Estimates only: a machine-learned model predicted what each named method would give, and no value below is a calculation or measurement. Some random noise has been added.

Within the estimated DFT-r2SCAN approximation, the film-substrate work of separation (including relaxation, with the impurity remaining on the surface where it is more stable) for the interface between Pt (111) and Al₂SiO₅ (001) (andalusite type) containing 1.2e15 boron atoms per square centimetre (remark: not checked against measurements) takes the value 1.3 J/m^2.
In estimated DFT-HSE06, the complex binding energy (energy cost of separating the pair) for neutral defects associated with a rhenium-on-tungsten substitution next to the sodium interstitial (Re_W–Na_i) in tungstenite (tungsten disulfide) (P63/mmc) is 1.2 eV.
With the estimated DFT-HSE06 functional, the complex binding energy (isolated defects minus complex) for neutral pair from neutral constituents for interstitial Li next to interstitial W in diamond-cubic Ge (Fd-3m) works out to about 0.9 eV.
When a defect pair of a vanadium substitutional and interstitial chlorine in elemental silicon-I is treated with estimated DFT-HSE06, the E_b (neutral defects, energy cost of separating the pair) is about 1.74 eV.
The entry for an extra sodium atom between lattice sites at the junction of Er and Si (111) (remark: an idealized interface) records the estimated DFT-r2SCAN segregation energy (dopant energy at the best interface site minus that inside the semiconductor) as -1.6 eV.
The estimated DFT-r2SCAN data give the solute segregation energy (energy with the dopant at its preferred interface site less that with it in the semiconductor) for a single zirconium interstitial at an interface site in the Pt₂Sn₃/Si (110) stack (remark: an idealized interface) as -2.31 eV.
The table lists the estimated DFT-HSE06 complex binding energy (neutral pair from neutral constituents, positive if bound) for a pair made of nickel substituting for zirconium and an iron interstitial defect in baddeleyite (O2Zr) as about 5.8 eV.
Our estimated DFT-r2SCAN estimate of the dopant segregation energy (best interface site relative to the semiconductor interior, negative if the interface is preferred) for one phosphorus atom in place of a host Si atom at an interface site in the Hf₂Ga₃ (relaxed from COD 1522706)/Si (110) stack (remark: an idealized interface) is about -1.2 eV.
The estimated DFT-HSE06 data give the binding energy (positive if they attract) (between neutral defects) for a cobalt–oxygen defect pair (Co_Ga–O_i) in wurtzite GaN as about 1.5 eV.
For a Bi–Au defect pair (Bi_O–Au_Ti) in rutile TiO2 (P42/mnm), the estimated DFT-HSE06 binding energy for neutral pair from neutral constituents (> 0 is attractive) is 3.99 eV.
The value we adopt for the estimated DFT-r2SCAN relaxed film-substrate work of separation of the Bi (0001)/Ta-terminated TaB₂ (0001) (aluminium diboride type) interface with carbon impurities at 1.4e15 cm⁻² (remark: not checked against measurements) is 0.38 J/m^2.
In the case of the NiAl (110)/HfO₂ (111) (baddeleyite structure) interface with 8.9e14 nitrogen atoms per square centimetre (remark: not checked against measurements), the relaxed work of separation (cost per unit area of detaching the film, with the impurity on the more favourable face) from estimated DFT-r2SCAN is about 1.7 J/m^2.
With estimated DFT-r2SCAN, the segregation energy for an extra boron atom between lattice sites placed at the CaGe-on-Ge (001) interface (remark: an idealized interface) is -2.0 eV.
Estimated impurity-modified work of separation for the Cd (0001)/B-terminated ZrB₂ (0001) (aluminium diboride type) interface after the addition of 2.9e14 atoms/cm² of fluorine (remark: this method has passed no lab check, and failed one on pairs that react) (estimated r²SCAN+rVV10): 1.85 J/m^2.
The predicted defect binding energy (pair and separate parts all uncharged, positive means bound) for the bromine-on-S substitution with an extra sodium atom on the monolayer as its nearest neighbour in ML MoS₂, using estimated DFT-HSE06, is 0.6 eV.
For the W (110)/Ti₅Si₃ (101̄0) (Mn5Si3 type) stack with 7.3e14 zirconium atoms per square centimetre between the layers (remark: not checked against measurements), the estimated DFT-r2SCAN impurity-modified work of separation is 2.81 J/m^2.
